To the reader: each result here is what a machine-learned model estimates the named functional would give, not a calculation or measurement. Some random noise has been added.

The ML-estimated r²SCAN+rVV10 prediction for the relaxed work of separation (cost per unit area of detaching the film, with the impurity on the more favourable face) of the Pb(001)/WSi2(110) boundary decorated with 11.3 chlorine atoms per square nanometre (remark: this method has passed no lab check, and failed one on pairs that react) is 1.3 J/m2.
What does ML-estimated r2SCAN meta-GGA give for the relaxed work of adhesion of NiAl(110) on Y-terminated YB2(11-21) with nitrogen at a dose of 7.7e14 cm^-2 between them (remark: not checked against measurements)? 0.4 J/m2.
For reference, the ML-estimated r2SCAN meta-GGA work of separation (relaxed separated slabs minus the joined interface, per unit area, with the impurity on its preferred side) for a film of Ce(111) on C54-type TiSi2(111) with 8.9 atoms/nm² of nitrogen at the interface (remark: not checked against measurements) is 1.2 J/m2.
ML-estimated r²SCAN+rVV10 | an overlayer of Sn(100) on CoSi2(111) with oxygen at an areal density of 4.1 nm^-2 at the buried interface (remark: this method has passed no lab check, and failed one on pairs that react) | relaxed film-substrate work of separation | 1.61 J/m2
Density functional theory with ML-estimated r²SCAN+rVV10 puts the relaxed separation energy per unit area for Mg(0001) deposited over 1.0e15 oxygen atoms per square centimetre on TiB(101) (remark: this method has passed no lab check, and failed one on pairs that react) at 1.03 J/m2.
System: the Ni(111)/corundum-type Al2O3(11-20) stack with silicon at an areal density of 8.4 nm^-2 between the layers (remark: not checked against measurements); functional: ML-estimated r2SCAN meta-GGA; film-substrate work of separation (including relaxation, with the impurity remaining on the surface where it is more stable): 1.4 J/m2.
Estimated work of separation after relaxation for Pt3Sn(111) on V-terminated VB2(0001) with nitrogen at a dose of 9.0e14 cm^-2 between them (remark: not checked against measurements) (ML-estimated r2SCAN meta-GGA): 1.5 J/m2.
For the interfacial work of separation (both surfaces relaxed, impurity retained by the one that binds it more strongly) of the Al3Sc(111)/VSi-terminated V3Si(001) interface with 7.6 atoms/nm² of chlorine (remark: this method has passed no lab check, and failed one on pairs that react), ML-estimated r²SCAN+rVV10 yields 0.77 J/m2.
Modelling the Cu(111)/Mo2N(001) junction incorporating 3.7 nitrogen atoms per square nanometre (remark: not checked against measurements) with ML-estimated r2SCAN meta-GGA, one finds that the work of separation after relaxation is about 1.6 J/m2.
We report the ML-estimated r2SCAN meta-GGA relaxed separation work (lower of the values for leaving the impurity on the film or on the substrate) for the Tl(0001)/PtCoO2(11-20) junction incorporating hydrogen impurities at 1.4e15 cm⁻² (remark: not checked against measurements) as about 0.8 J/m2.
The ML-estimated r2SCAN meta-GGA prediction for the relaxed separation energy per unit area of Ru(0001) deposited over 5.1 atoms/nm² of zirconium on baddeleyite-type HfO2(001) (remark: not checked against measurements) is about 2.0 J/m2.
As for Bi(0001) on V-terminated V2AlC(0001) with hydrogen at an areal density of 3.5 nm^-2 where the two meet (remark: this method has passed no lab check, and failed one on pairs that react), the relaxed work of separation (impurity left on the energetically preferred surface) with ML-estimated r²SCAN+rVV10 comes out at about 1.89 J/m2.
The ML-estimated r²SCAN+rVV10 functional places the relaxed interfacial work of separation for the V(110)/NiSi2(110) interface after the addition of 2.4 titanium atoms per square nanometre (remark: this method has passed no lab check, and failed one on pairs that react) at about 4.05 J/m2.
The short answer is that the ML-estimated r2SCAN meta-GGA interfacial work of separation for a layer of Ni(111) on a substrate of baddeleyite-type ZrO2(111) with 5.1 atoms/nm² of chlorine sandwiched between them (remark: not checked against measurements) is about 0.03 J/m2.
The ML-estimated r2SCAN meta-GGA prediction for the interfacial work of separation (both surfaces relaxed, impurity retained by the one that binds it more strongly) of Nb(110) deposited over an amount of sulfur equivalent to 1/3 ML on corundum-type Al2O3(11-20) (remark: not checked against measurements) is 0.64 J/m2.
ML-estimated r²SCAN+rVV10 predicts the relaxed interfacial work of separation for ScB2(10-11) coated with Au(001), with silicon impurities at 1.1e15 cm⁻² at the boundary (remark: this method has passed no lab check, and failed one on pairs that react) to be about 2.0 J/m2.
